Approximate values: calculated results with some random noise added.

For the pairing energy (isolated defects minus complex) for neutral defects of the complex formed by interstitial hydrogen and silicon-site magnesium in 4H-carborundum, approximate HSE yields 3.28 eV.
Based on approximate HSE, the pairing energy (isolated defects minus complex) for neutral defects for Ca on Al's site next to a vacancy of O in α-Al2O3 (R-3c) is estimated at 5.1 eV.
What does approximate HSE give for the pairing energy (isolated defects minus complex) for neutral defects of the complex formed by interstitial nitrogen and a substitutional nitrogen dopant in diamond cubic elemental silicon (#227)? 2.22 eV.
Next is the complex formed by interstitial hydrogen and selenium-site oxygen in 2H-tungsten(IV) selenide (#194), where approximate HSE puts the pairing energy (isolated defects minus complex) for neutral defects at -0.55 eV.
With approximate HSE, the pairing energy (isolated defects minus complex) for neutral defects for the complex formed by interstitial hydrogen and yttrium-site silicon in bixbyite yttrium sesquioxide is about 3.7 eV.
Density functional theory with approximate HSE puts the pairing energy (isolated defects minus complex) for neutral defects for the complex formed by gallium-site magnesium and gallium-site beryllium in zinc-blende gallium monoarsenide (#216) at about -0.57 eV.
Within approximate HSE, the pairing energy (isolated defects minus complex) for neutral defects for the complex formed by oxygen-site nitrogen and silicon-site aluminum in hafnium(IV) silicate (#141) comes to about 1.3 eV.
Property: pairing energy (isolated defects minus complex) for neutral defects; system: the complex formed by a gallium vacancy and gallium-site tin in zinc-blende gallium monoarsenide (#216) (remark: Sn_Ga–v_Ga can rearrange into a lower defect; v_Ga can rearrange into a lower defect); approximate HSE value: 1.94 eV.
Within the approximate HSE approximation, the pairing energy (isolated defects minus complex) for neutral defects for the complex formed by an oxygen vacancy and oxygen-site nitrogen in wurtzite zinc monoxide takes the value 0.49 eV.
In this work, the pairing energy (isolated defects minus complex) for neutral defects for the complex formed by arsenic-site sulfur and an arsenic antisite on the gallium site in cubic gallium monoarsenide at the approximate HSE level is about 0.9 eV.
Checked the approximate HSE pairing energy (isolated defects minus complex) for neutral defects for the complex formed by interstitial hydrogen and an oxygen vacancy in α-quartz germanium(IV) oxide (#152) and got 1.0 eV.
For the complex formed by arsenic-site sulfur and a gallium antisite on the arsenic site in zinc-blende gallium monoarsenide (#216), the pairing energy (isolated defects minus complex) for neutral defects expected from approximate HSE is about 1.6 eV.
Density functional theory with approximate HSE puts the pairing energy (isolated defects minus complex) for neutral defects for the complex formed by interstitial lithium and hafnium-site calcium in baddeleyite-type hafnium(IV) oxide (remark: the host may rearrange around Ca_Hf(0)) at 4.96 eV.
We consider the complex formed by gallium-site silicon and gallium-site silicon in indium gallium zinc oxide (#10, ordered alloy), for which the approximate HSE pairing energy (isolated defects minus complex) for neutral defects is about -0.42 eV.
